Surrogate-model predictions

We ran ML-estimated r2SCAN+rVV10 on Sr (001)/BeAl2O4 (100) (remark: this method failed a lab check: a work of adhesion's change between two substrates) and found that its separation work is 2.1 J/m^2.
We ran ML-estimated r2SCAN+rVV10 on the trigonal SrMg2Bi2 (0001)/trigonal BaMg2P2 (0001) interface and found that its ideal work of separation (W_sep) is 0.81 J/m^2.
When the TiSi2 (111) (Fddd)/WC-type ZrTe (11-20) interface is calculated with ML-estimated r2SCAN+rVV10, the ideal work of separation (W_sep) is 1.7 J/m^2.
When the body-centered cubic Li (110)/hexagonal C (0001) interface is calculated with ML-estimated r2SCAN+rVV10, the ideal work of separation (W_sep) is 0.81 J/m^2.